Machine-learning estimates, not calculations

formula & space group & case & method & result \\
\hline
HfZrO4 & Pc & Ag on Zr's site next to Ag on Zr's site, an ordered alloy & ML-predicted DFT-HSE06 & binding energy E$_b$ for Fermi level at the host's own trapped hole's level (> 0 is attractive) 0.62 eV \\
c-Si & - & pair made of a N interstitial defect and a Be interstitial defect (N$_\text{i}$–Be$_\text{i}$) & surrogate DFT-HSE06 & binding energy E$_b$ for Be$_\text{i}$ (q = 0) + N$_\text{i}$ (q = -1) ⇌ (Be$_\text{i}$-N$_\text{i}$) (q = -1) (> 0 is attractive) 1.68 eV \\
anatase TiO2 & I41/amd & Ag on Ti's site next to Y on Ti's site & ML-DFT-HSE06 & binding energy E$_b$ for Ag$_\text{Ti}$ (q = 0) + Y$_\text{Ti}$ (q = +1) ⇌ (Ag$_\text{Ti}$-Y$_\text{Ti}$) (q = +1) (> 0 is attractive) 0.5 eV \\
sphalerite (ZnS) & - & pair made of a Mn interstitial defect and a Sn-on-Zn substitution (Mn$_\text{i}$–Sn$_\text{Zn}$) & ML-DFT-HSE06 & binding energy E$_b$ for Sn$_\text{Zn}$ (q = 0) + Mn$_\text{i}$ (q = -1) ⇌ (Sn$_\text{Zn}$-Mn$_\text{i}$) (q = -1) (> 0 is attractive) 1.05 eV \\
zinc-blende GaSb & - & pair made of a H interstitial defect and a Te-on-Sb substitution (H$_\text{i}$–Te$_\text{Sb}$) & ML-estimated DFT-HSE06 & binding energy E$_b$ for Te$_\text{Sb}$ (q = +1) + H$_\text{i}$ (q = +1) ⇌ (Te$_\text{Sb}$-H$_\text{i}$) (q = +2) (> 0 is attractive) -0.19 eV \\
CaF$_2$ & Fm-3m & pair made of a Ga-on-F substitution and a Cu-on-Ca substitution (Ga$_\text{F}$–Cu$_\text{Ca}$) & ML-estimated DFT-HSE06 & binding energy E$_b$ for Cu$_\text{Ca}$ (q = -3) + Ga$_\text{F}$ (q = -1) ⇌ (Cu$_\text{Ca}$-Ga$_\text{F}$) (q = -4) (> 0 is attractive) 0.51 eV \\
wurtzite GaN & - & pair made of a Ga-site vacancy and a Sr-on-Ga substitution (V$_\text{Ga}$–Sr$_\text{Ga}$) & ML-predicted DFT-HSE06 & binding energy E$_b$ for Sr$_\text{Ga}$ (q = -1) + V$_\text{Ga}$ (q = -3) ⇌ (Sr$_\text{Ga}$-V$_\text{Ga}$) (q = -4) (> 0 is attractive) -0.55 eV \\
cuprite (Cu$_2$O) & - & pair made of a Fe interstitial defect and a C-on-O substitution (Fe$_\text{i}$–C$_\text{O}$) & surrogate DFT-HSE06 & binding energy E$_b$ for C$_\text{O}$ (q = -1) + Fe$_\text{i}$ (q = +1) ⇌ (C$_\text{O}$-Fe$_\text{i}$) (q = 0) (> 0 is attractive) 2.04 eV \\
β-Ga2O3 & C2/m & Cd on Ga's site next to interstitial Cl & ML-DFT-HSE06 & binding energy E$_b$ for Cd$_\text{Ga}$ (q = -1) + Cl$_\text{i}$ (q = -1) ⇌ (Cd$_\text{Ga}$-Cl$_\text{i}$) (q = -2) (> 0 is attractive) 0.1 eV \\
rock-salt MgO & - & pair made of an O-site vacancy and a F-on-O substitution (V$_\text{O}$–F$_\text{O}$) & estimated DFT-HSE06 & binding energy E$_b$ for F$_\text{O}$ (q = +1) + V$_\text{O}$ (q = 0) ⇌ (F$_\text{O}$-V$_\text{O}$) (q = +1) (> 0 is attractive) 0.05 eV \\
C & Fd-3m & P on C's site next to interstitial Ni & surrogate DFT-HSE06 & binding energy E$_b$ for neutral pair from neutral constituents (> 0 is attractive) 2.02 eV \\
rutile GeO2 & P42/mnm & Cl on O's site next to interstitial F & ML-predicted DFT-HSE06 & binding energy E$_b$ for Cl$_\text{O}$ (q = +1) + F$_\text{i}$ (q = 0) ⇌ (Cl$_\text{O}$-F$_\text{i}$) (q = +1) (> 0 is attractive) 0.33 eV \\
monoclinic ZrO2 & P21/c & Ca on Zr's site next to interstitial O & estimated DFT-HSE06 & binding energy E$_b$ for neutral pair from neutral constituents (> 0 is attractive) 1.4 eV \\
α-quartz SiO$_2$ & P3$_2$21 & pair made of a Hf-on-Si substitution and a Ga-on-O substitution (Hf$_\text{Si}$–Ga$_\text{O}$) & ML-estimated DFT-HSE06 & binding energy E$_b$ for Fermi level in the middle of the gap (> 0 is attractive) 0.69 eV \\
HfO2 & Pca21 & N on O's site next to interstitial Mn & ML-estimated DFT-HSE06 & binding energy E$_b$ for N$_\text{O}$ (q = -1) + Mn$_\text{i}$ (q = -2) ⇌ (N$_\text{O}$-Mn$_\text{i}$) (q = -3) (> 0 is attractive) -0.07 eV \\
zincite (ZnO) & - & pair made of a Se-on-O substitution and a Sb-on-Zn substitution (Se$_\text{O}$–Sb$_\text{Zn}$) & ML-predicted DFT-HSE06 & binding energy E$_b$ for Sb$_\text{Zn}$ (q = +1) + Se$_\text{O}$ (q = 0) ⇌ (Sb$_\text{Zn}$-Se$_\text{O}$) (q = +1) (> 0 is attractive) 0.17 eV \\
2H-MoS$_2$ & - & pair made of a Cu interstitial defect and a Mg-on-Mo substitution (Cu$_\text{i}$–Mg$_\text{Mo}$) & ML-estimated DFT-HSE06 & binding energy E$_b$ for Mg$_\text{Mo}$ (q = -3) + Cu$_\text{i}$ (q = +1) ⇌ (Mg$_\text{Mo}$-Cu$_\text{i}$) (q = -2) (> 0 is attractive) 1.67 eV \\
2H-AlN & - & pair made of a Te-on-N substitution and a Fe-on-Al substitution (Te$_\text{N}$–Fe$_\text{Al}$) & estimated DFT-HSE06 & binding energy E$_b$ for Fe$_\text{Al}$ (q = -1) + Te$_\text{N}$ (q = 0) ⇌ (Fe$_\text{Al}$-Te$_\text{N}$) (q = -1) (> 0 is attractive) 1.27 eV \\
ZB GaAs & - & pair made of a Zn-on-Ga substitution and a W-on-Ga substitution (Zn$_\text{Ga}$–W$_\text{Ga}$) & estimated DFT-HSE06 & binding energy E$_b$ for W$_\text{Ga}$ (q = +3) + Zn$_\text{Ga}$ (q = -1) ⇌ (W$_\text{Ga}$-Zn$_\text{Ga}$) (q = +2) (> 0 is attractive) 0.74 eV \\
ceria (CeO$_2$) & - & complex formed by Fe incorporated on the Ce sublattice and Ti incorporated on the Ce sublattice & ML-DFT-HSE06 & binding energy E$_b$ for Fe$_\text{Ce}$ (q = -1) + Ti$_\text{Ce}$ (q = 0) ⇌ (Fe$_\text{Ce}$-Ti$_\text{Ce}$) (q = -1) (> 0 is attractive) 0.33 eV \\
corundum (Al$_2$O$_3$) & - & pair made of a native Al interstitial and a Sn-on-Al substitution (Al$_\text{i}$–Sn$_\text{Al}$) & estimated DFT-HSE06 & binding energy E$_b$ for Sn$_\text{Al}$ (q = +1) + Al$_\text{i}$ (q = +3) ⇌ (Sn$_\text{Al}$-Al$_\text{i}$) (q = +4) (> 0 is attractive) -1.36 eV \\
CuAu-type In$_{0.5}$Ga$_{0.5}$As & - & pair made of a Zn-on-Ga substitution and a Mn-on-In substitution (Zn$_\text{Ga}$–Mn$_\text{In}$), alloy in an ordered configuration & surrogate DFT-HSE06 & binding energy E$_b$ for Fermi level at the valence band maximum (> 0 is attractive) 0.07 eV \\
B3 AlAs & - & pair made of a Si-on-Al substitution and a B-on-Al substitution (Si$_\text{Al}$–B$_\text{Al}$) & ML-DFT-HSE06 & binding energy E$_b$ for neutral pair from neutral constituents (> 0 is attractive) -0.01 eV \\
Si2N2O & Cmc21 & F on O's site next to La on Si's site & ML-estimated DFT-HSE06 & binding energy E$_b$ for Fermi level in the middle of the gap (> 0 is attractive) 2.22 eV \\